Estimates, from a fitted model

ML-estimated specific electrical resistance [μΩ-cm]:
Mn$_4$Mg$_8$Sr | 80
Cd0.39Mg0.61 | 12
Tb$_3$Ge$_4$Co$_4$ | 66
Im$\bar{3}$m Zn$_{0.1}$Cr$_{0.9}$ | 36
Ca$_3$Ir$_{3.92}$Rh$_{0.08}$Sn$_{13}$ | 130
Al$_{0.92}$In$_{0.08}$GaBi$_2$ | 90
P21/c NbPdSb2 | 100
Mo3C2 | 55